These calculated values have been blurred a little, so none is exact

We ran approximate HSE06 on a complex of a V_Hf vacancy and a H_i interstitial in monoclinic HfO2 in P21/c (remark: the host may rearrange around v_Hf–H_i(0)) and found that its 0/-1 level below the conduction band minimum is 4.76 eV.
When a nearest-neighbor pair of a V_O vacancy and a Sc_Zr substitution in monoclinic ZrO2 in P21/c is calculated with approximate HSE06, the CBM-referenced depth of ε(+1/0) is 0.82 eV.
We ran approximate HSE06 on N replacing an O atom paired with S on the O site in α-quartz SiO2 and found that its ε(0/-1) measured down from the conduction band edge is 3.62 eV.
We ran approximate HSE06 on a complex of O on the C site and S replacing a C atom in diamond (remark: O_C–S_C(0) has rearranged away from the named sites) and found that its transition level below conduction band (+1/0) is 3.69 eV.